Estimated by a model fitted to DFT

crystal	space group	case	functional	binding energy (attraction positive) for Mg_Si(-1) + C_i(0) → Mg_Si–C_i(-1) [eV]
diamond cubic Si	Fd-3m	complex of Mg substituting for Si and a C interstitial	ML-estimated HSE06	1.64